Estimated by a model fitted to DFT

At the ML-estimated HSE06 level, Hf migration by the interstitial mechanism in BAs (F-43m) (zinc-blende, charge +4) shows a rate-limiting migration barrier of 2.89 eV.
According to ML-HSE06, Te on O's site next to Te on O's site in bixbyite Sc2O3 has a pair binding energy (Te_O(+2) + Te_O(+2) → Te_O–Te_O(+4)) of 0.8 eV.
According to ML-estimated HSE06, a single Si atom replacing C directly beside Mg at a site normally held by Si in 4H-SiC (P63mc) (remark: shallow levels aren't counted) has a location of ε(+2/0) above the valence band edge of 0.92 eV.
According to ML-predicted HSE06, the As_O-Zr_Si pair in α-quartz SiO2 has a E_B (neutral) of 0.44 eV.
According to ML-predicted HSE06, the nearest-neighbour pair of one Cr atom in an interstitial position and one Ca atom in place of a host Zr atom in monoclinic ZrO2 (remark: shallow levels aren't counted) has a position of the +3/+1 level above the VBM of 0.58 eV.
According to ML-estimated HSE06, the first-neighbour pair formed by the S-on-N substitution and the Br_N substitutional defect in wurtzite AlN has a pair binding energy (Br_N(+2) + S_N(+1) → Br_N–S_N(+3)) of -0.89 eV.
At the surrogate r2SCAN level, the vanadium–vacancy pair moving on the copper sublattice in Cu shows a migration barrier of 0.77 eV.
According to ML-HSE06, one Y atom in place of a host Cu atom and an empty Cu lattice site on neighbouring sites in Cu2O (Pn-3m) has a pair binding energy for a Fermi level at mid-gap of 1.83 eV.
According to ML-HSE06, As substituting for In neighboring a vanadium interstitial in zinc blende InP (#216) has a binding energy of the complex (positive if bound) for As_In^{0} + vanadium_i^{+} ⇌ (As_In-vanadium_i)^{+} of 1.09 eV.
At the estimated r2SCAN level, interstitial S carrying total charge -2 in GaN (wurtzite) shows a migration energy of 1.25 eV.
At the estimated HSE06 level, Ti occupying one Mo site with the Mg-on-Mo substitution as its nearest neighbour in 2H-MoS2 (remark: shallow levels aren't counted) shows a -1/-2 level relative to the VBM of 0.72 eV.
According to ML-predicted HSE06, manganese at a silicon site beside substitutional boron on the silicon sublattice in orthorhombic Si2N2O has a binding energy for all-neutral constituents of 1.3 eV.
At the ML-estimated HSE06 level, a fluorine atom at an interstitial site beside substitutional carbon on the oxygen sublattice in wurtzite ZnO (P63mc) (remark: shallow levels aren't counted) shows a +1/0 level relative to the VBM of 1.52 eV.
According to ML-predicted HSE06, the Mo_Hf-C_i complex in HfO2 (Pca21) (remark: shallow levels aren't counted) has a transition level above valence band (0/-1) of 3.7 eV.
At the ML-predicted HSE06 level, Mg on C's site next to interstitial N in diamond shows a complex binding energy, Mg_C(+1) + N_i(+1) → Mg_C–N_i(+2) of 3.76 eV.
According to surrogate r2SCAN, F_O with a neighbouring V_O, q = +1 in wurtzite BeO has an activation energy for migration of 4.68 eV.
At the ML-HSE06 level, the C_i-Li_i complex in β-Ga2O3 shows an energy lowering upon pairing, C_i(+1) + Li_i(+1) → C_i–Li_i(+2) of -0.24 eV.
At the surrogate HSE06 level, the Si interstitial immediately neighbouring a single C atom replacing Ge in zinc-blende SiGe (F-43m) (an ordered alloy) (remark: shallow levels aren't counted) shows a transition level for +1/0 relative to the VBM of 0.4 eV.
At the estimated r2SCAN level, Ta_int with charge +2 in LaAlO3 (rhombohedral) shows a long-range migration barrier of 2.01 eV.
According to ML-predicted r2SCAN, Au migration by the interstitial mechanism in WSe2 (P63/mmc) (bulk 2H, charge +1) has a kinetic barrier to long-range diffusion of 0.79 eV.
According to ML-predicted HSE06, Ag atom at an interstitial site in the 0 charge state in Al2O3 (corundum) has a diffusion barrier of 1.27 eV.
According to estimated HSE06, a complex of substitutional Ta on the Ti sublattice and Y substituting for Ti in rutile (TiO2) (remark: shallow levels aren't counted) has a +1/0 transition level relative to the CBM (downward) of 3.03 eV.
At the estimated HSE06 level, substitutional calcium on the gallium sublattice next to rhenium substituting for indium in InGaZnO4 (P2/m) (an ordered alloy) (remark: shallow levels aren't counted) shows a thermodynamic +3/+2 level above the valence band of 1.34 eV.
According to ML-predicted HSE06, As at a site normally held by Ge and the Mg_Ge substitutional defect on neighbouring sites in rutile GeO2 has an equilibrium binding energy at mid-gap of 1.05 eV.
According to ML-predicted HSE06, a complex of an extra, interstitial Cl atom and a F interstitial in silicon has a binding energy (positive if they attract) (Fermi level at the conduction band's bottom) of 1.26 eV.
At the ML-estimated HSE06 level, the N_O-N_O pair in cubic Y2O3 shows a binding energy when E_F lies at the conduction band's bottom of -0.26 eV.
At the ML-predicted r2SCAN level, the Sb interstitial in the +5 charge state in HfSiO4 (I41/amd) (zircon-type) shows a long-range migration barrier of 1.89 eV.
According to ML-predicted HSE06, the nearest-neighbour pair of As substituting for O and Na at a site normally held by Sn in tetragonal SnO (remark: shallow levels aren't counted) has a transition level for -1/-2 relative to the VBM of 0.57 eV.
At the ML-estimated HSE06 level, the nearest-neighbour configuration of a single Be atom replacing Ga and substitutional W on the In site in In0.5Ga0.5As, with In and Ga in alternate (001) planes (the real alloy is mostly random) shows a binding energy (positive if they attract) (Fermi level at mid-gap) of 0.43 eV.
According to ML-predicted r2SCAN, Hf on interstitial sites [+4] in YOF (R-3m) (rhombohedral) has a migration energy of 2.14 eV.
At the surrogate HSE06 level, a single S atom replacing N directly beside a single Sn atom replacing Si in β-Si3N4 (remark: shallow levels aren't counted) shows a E(-1/-3) − E_VBM of 5.49 eV.
At the estimated HSE06 level, Te occupying one Ge site directly beside the P-on-Ge substitution in diamond-cubic Ge (Fd-3m) shows a binding energy (positive if they attract) (P_Ge(+1) + Te_Ge(+2) + 2 e⁻ → P_Ge–Te_Ge(+1)) of 0.33 eV.